These notes report only estimates from a machine-learned model of what the named methods would give, not calculations or measurements. Some random noise has been added.

Evaluating the interstitial trapping energy for a cluster of four C substituted next to a vacancy in silicon after capturing Pt at an interstitial site (remark: all defects neutral) with estimated HSE06 gives about 1.3 eV.
Applied to germanium containing the vanadium-on-Ge substitution and an interstitial O atom as nearest neighbours, estimated HSE06 gives the neutral-pair binding energy as 2.1 eV.
In this work, the neutral-pair binding energy (positive when the pair is more stable than its separate neutral parts) for Ag at an interstitial site immediately neighbouring O on the Ge sublattice in SiGe, ordered as zinc blende (the real alloy is random) at the estimated HSE06 level is 1.8 eV.
Entry for the Au_i defect next to F at a site normally held by Ge in SiGe, ordered as zinc blende (the real alloy is random): estimated HSE06 pairing energy (isolated neutral defects minus neutral pair, positive if bound) = about 3.28 eV.
